Machine-learning estimates, not calculations

ML-HSE06 hybrid DFT predicts that $\mathrm{Al_{Hf}}$-$\mathrm{Si_{O}}$ in m-HfO$_{2}$ has an E$_{b}$ (neutral defects, energy released on pairing) of 4 eV.